Learned estimates of DFT results for known or invented materials (not simulated directly)

1. tetragonal thallium tungsten bromide (Tl2WBr6) (I4/m, tetragonal): ML-r²SCAN+U+rVV10 phonon free energy Fph(600 K) -268 meV per atom
2. orthorhombic barium gallium tantalum oxide (Ba4GaTaO8) (Cmmm, orthorhombic): ML-r²SCAN phonon free energy Fph(600 K) -97 meV per atom
3. cubic cadmium manganese telluride (Cd3MnTe4) (P-43m, cubic): ML-r²SCAN+rVV10 phonon free energy Fph(600 K) -240 meV per atom
4. tetragonal BaNi4TiO(AsO4)4 (P4212, tetragonal): ML-r²SCAN phonon free energy Fph(600 K) -37 meV per atom
5. rhombohedral bismuth iron aluminum oxide (Bi2FeAlO6) (R3, rhombohedral): ML-r²SCAN+U phonon free energy Fph(600 K) -66 meV per atom
6. orthorhombic Na4VO4(OH) (Pnma, orthorhombic): ML-r²SCAN phonon free energy Fph(600 K) -48 meV per atom
7. orthorhombic barium bismuth sulfide (BaBi2S4) (Cmcm, orthorhombic): ML-r²SCAN+rVV10 phonon free energy Fph(600 K) -197 meV per atom
8. trigonal SrSbPtO6 (P312, trigonal): ML-r²SCAN phonon free energy Fph(600 K) -57 meV per atom
9. monoclinic InPO4 (indium(III) phosphate) (C2/c, monoclinic): ML-r²SCAN+U phonon free energy Fph(600 K) -9 meV per atom
10. trigonal bismuth indium sulfide (Bi4In2S9) (P-3c1, trigonal): ML-r²SCAN+rVV10 phonon free energy Fph(600 K) -184 meV per atom
11. hexagonal Sc-Mg-Zr compound ScMg3Zr3 (P63/m, hexagonal): ML-r²SCAN phonon free energy Fph(600 K) -150 meV per atom
12. smirnite (Bi2O2(TeO3)): ML-r²SCAN+rVV10 phonon free energy Fph(600 K) -108 meV per atom
13. tetragonal lead yttrium telluride (PbY4Te3) (I4/mmm, tetragonal): ML-r²SCAN phonon free energy Fph(600 K) -218 meV per atom
14. monoclinic C8H14N2O7 (Cc, monoclinic): ML-r²SCAN phonon free energy Fph(600 K) 141 meV per atom
15. orthorhombic Na2VO2(PO4) (Pna21, orthorhombic): ML-r²SCAN phonon free energy Fph(600 K) -35 meV per atom
16. monoclinic BaBiBO4 (barium bismuth oxyborate) (P21/m, monoclinic): ML-r²SCAN phonon free energy Fph(600 K) -56 meV per atom
17. triclinic rubidium copper molybdenum bromide (RbCu2MoBr8) (P-1, triclinic): ML-r²SCAN+U phonon free energy Fph(600 K) -231 meV per atom
18. Al2Au3 (P-3m1): ML-r²SCAN phonon free energy Fph(600 K) -203 meV per atom
19. monoclinic Cu2Rb2SeS3 (C2, monoclinic): ML-r²SCAN phonon free energy Fph(600 K) -192 meV per atom
20. triclinic titanium manganese selenide (TiMnSe4) (P-1, triclinic): ML-r²SCAN+rVV10 phonon free energy Fph(600 K) -166 meV per atom
21. monoclinic CsSeO3F (P21/c, monoclinic): ML-r²SCAN phonon free energy Fph(600 K) -123 meV per atom
22. monoclinic yttrium lanthanum aluminum oxide (Y2LaAlO6) (P21/c, monoclinic): ML-r²SCAN phonon free energy Fph(600 K) -53 meV per atom
23. monoclinic PtGe15O32 (C2, monoclinic): ML-r²SCAN phonon free energy Fph(600 K) -3 meV per atom
24. NiTe2 (C2/m): ML-r²SCAN+rVV10 phonon free energy Fph(600 K) -200 meV per atom
25. tetragonal barium calcium palladium germanide (Ba2CaPd4Ge3) (P-4m2, tetragonal): ML-r²SCAN phonon free energy Fph(600 K) -215 meV per atom
26. hexagonal titanium chromium arsenide (TiCrAs) (P-62m, hexagonal): ML-r²SCAN phonon free energy Fph(600 K) -119 meV per atom
27. ScCuF5 (C2/c): ML-r²SCAN phonon free energy Fph(600 K) -85 meV per atom
28. monoclinic calcium hafnium zirconium oxide (Ca2HfZrO6) (P21/c, monoclinic): ML-r²SCAN phonon free energy Fph(600 K) -59 meV per atom
29. orthorhombic barium zinc zirconium sulfide (Ba2ZnZrS5) (Cmc21, orthorhombic): ML-r²SCAN+rVV10 phonon free energy Fph(600 K) -155 meV per atom
30. monoclinic calcium chromium fluoride (CaCrF5) (C2/c, monoclinic): ML-r²SCAN phonon free energy Fph(600 K) -81 meV per atom
31. Sr2MgTa2Ru6S4 (I-4m2): ML-r²SCAN+rVV10 phonon free energy Fph(600 K) -134 meV per atom
32. monoclinic Li4Sc2AlGaS8 (C2, monoclinic): ML-r²SCAN phonon free energy Fph(600 K) -99 meV per atom